A fitted model's guesses (not calculations):

We ran ML-r2SCAN+U shifted to the HSE06 gap on Li5ScCl8 in Cmmm and found that its refractive index n_c at 589 nm is 1.75.

When Ca2Sc2O5 in Pnma is calculated with ML-DFT-r2SCAN, the estimated energy gap including spin-orbit interaction is 3.79 eV.

We ran ML-DFT-r2SCAN on BaN3Ni in P21/m and found that its ε_2 at 633 nm is 6.6.

When dicalcium silicate in Pbam is calculated with ML-DFT-HSE06, the refractive index n is 1.81.

We ran ML-DFT-r2SCAN on lithium hexathiohypodiphosphate in C2/m and found that its elastic modulus c13 is 13 GPa.

We ran ML-DFT-r2SCAN on Pt7Co3 in C2/m and found that its resistivity–mean free path product along the best axis is 8.9 ×10⁻¹⁶ Ω m².

We ran ML-r2SCAN+rVV10 on the Ti-ended Ti2SC(0001)–Ni(111) interface (remark: this method failed a lab check) and found that its W_adh (upper limit 2 × metal surface energy) is 4.91 J m-2.

We ran ML-DFT-r2SCAN on Cr2OMg2 in P4/m and found that its maximum plasma frequency is 2.32 eV.

We ran ML-DFT-r2SCAN on Mg4Si2SO11 in P21 and found that its electron effective mass along c is 0.53 m0.

We ran ML-r2SCAN+rVV10 on BaLiScSe3 in P21/m (calculated at 300 K) and found that its median lifetime of heat-carrying phonons is 11.6 ps.

When NbCo2Ni3Ge5Ru3 in P3m1 is calculated with ML-DFT-r2SCAN, the elastic modulus c13 is 137 GPa.

We ran ML-r2SCAN+rVV10 on BaInTe4 in P4/nbm and found that its hole density-of-states effective mass is 1.54 m0.